Approximate values: calculated results with some random noise added.

In the case of the carbon–carbon complex (C_O–C_O) in baddeleyite-type hafnium dioxide (remark: C_O–C_O(+8) may not be converged; C_O–C_O(+6) may not be converged; the host may rearrange around C_O–C_O(+8); a level of C_O–C_O may be missing), the (+8/+6) CTL below the CBM from approximate HSE06 is about 5.28 eV.
Using approximate HSE06, we find that the (−2/−3) CTL below the CBM for the carbon–boron complex (C_O–B_Si) in quartz (silicon dioxide) (P3₂21) (remark: B_Si–C_O(-3) has rearranged away from the named sites; B_Si–C_O(-3) may not be converged) is 0.62 eV.
For the hydrogen–carbon complex (Hᵢ–C_O) in c-indium sesquioxide, approximate HSE06 gives the (+1/−1) CTL below the CBM as about 0.16 eV.
Approximate HSE06 (+1/−1) CTL below the CBM for the silicon–germanium complex (Si_N–Ge_Si) in β-trisilicon tetranitride (remark: Ge_Si–Si_N(+1) can rearrange into a lower defect; the host may rearrange around Ge_Si–Si_N(+1); Ge_Si–Si_N can rearrange into a lower defect): about 3.89 eV.
When F on O's site next to La on Zr's site in HfZrO4 (Pc, an ordered alloy) is treated with approximate HSE06, the (+1/0) CTL below the CBM is about 4.7 eV.
We report the approximate PBE0 (+1/0) CTL below the CBM for Al on Sn's site next to a vacancy of O in rutile SnO2 (P42/mnm) (remark: at or just beyond a band edge in HSE06) as about 0.40 eV.
Method: approximate HSE06; property: (+1/0) CTL below the CBM; structure: interstitial C next to interstitial C in C (Fd-3m); value: about 5.2 eV.
Note that the approximate HSE06 (+2/+1) CTL below the CBM for the vacancy–lanthanum complex (V_O–La_Al) in alpha-aluminium oxide is 4.5 eV.
